Surrogate-model predictions

| Formula | Symmetry | System | Functional | Remark | Result |
|---|---|---|---|---|---|
| baddeleyite-type HfO2 | - | Cd_{Hf}–V_{Hf} complex | estimated hybrid DFT (HSE06) | shallow levels aren't counted | (1-/0) level relative to the valence band maximum 1.26 eV |
| GaN | - | As_{N}–Y_{Ga} complex | estimated hybrid DFT (HSE06) | - | association energy (As_{N} (q = 0) + Y_{Ga} (q = 0) -> (As_{N}-Y_{Ga}) (q = 0), energy cost of separating the pair) -0.37 eV |
| corundum (Al2O3) | - | Fe_{Al}–Co_{i} complex | estimated hybrid DFT (HSE06) | shallow levels aren't counted | (1-/0) level relative to the valence band maximum 6.63 eV |
| tetragonal ZrO2 | - | Ni_{i} diffusion, q = +2 | ML-predicted DFT (r2SCAN) | - | migration barrier 2.28 eV |
| 4H-SiC | - | Br_{Si}–Ga_{Si} complex | ML-predicted hybrid DFT (HSE06) | - | association energy (neutral pair from neutral constituents, energy cost of separating the pair) 2.67 eV |
| Ge | Fd-3m | Co migration by the interstitial mechanism, diamond-cubic, charge +2 | ML-estimated DFT (r2SCAN) | - | migration barrier 0.36 eV |
| AlN | - | As_{i} diffusion, q = +1 | ML-predicted DFT (r2SCAN) | - | migration barrier 1.1 eV |